Machine-learning estimates for real and hypothetical materials:

Within ML-HSE, the (10-12) surface of FePO4 (P3121) (from the bulk band edges) is found to have an E_vac − E_VBM of 9.4 eV.
Within ML-r²SCAN, an Y6(BO3)5F3(10-10) slab (P6_3/m) (from the bulk band edges) is found to have an E_vac − E_VBM of 7.2 eV.
a NaBC6H3F5(1 0 0) slab (P2_1) (from the bulk band edges) was studied in ML-HSE, where its E_vac − E_VBM equals 6.7 eV.
a ZnSnSiO5(1 1 0) slab (P2_1/c) (from the bulk band edges) was studied in ML-HSE, where its E_vac − E_VBM equals 9.3 eV.
Within ML-HSE, a PbY2O4(1 2 0) slab (Ama2) (from the bulk band edges) is found to have an E_vac − E_VBM of 5.6 eV.
a K3Mg2Cl7(0 0 1) slab (I4/mmm) (from the bulk band edges) was studied in ML-r²SCAN+rVV10, where its E_vac − E_VBM equals 6.5 eV.
Within ML-r²SCAN, a Ba2Cu2ZrS5(0 1 0) slab (C2/m) (from the bulk band edges) is found to have an E_vac − E_VBM of 3.9 eV.
The (2-1-13) surface of Ca3InGa4P7 (R3) (from the bulk band edges) was studied in ML-r²SCAN, where its E_vac − E_VBM equals 4.5 eV.
a Fr2BaVCoCl9(1 0 0) slab (I222) (from the bulk band edges) was studied in ML-HSE, where its E_vac − E_VBM equals 6.7 eV.
a SrNb2V2O11(10-17) slab (R-3m) (from the bulk band edges) was studied in ML-HSE, where its E_vac − E_VBM equals 9.1 eV.
a LaAs4(0 1 1) slab (P2_1/c) (from the bulk band edges) was studied in ML-r²SCAN, where its E_vac − E_VBM equals 4.2 eV.
a CaH2P2O7(1 1 -2) slab (C2/c) (from the bulk band edges) was studied in ML-HSE, where its E_vac − E_VBM equals 9.1 eV.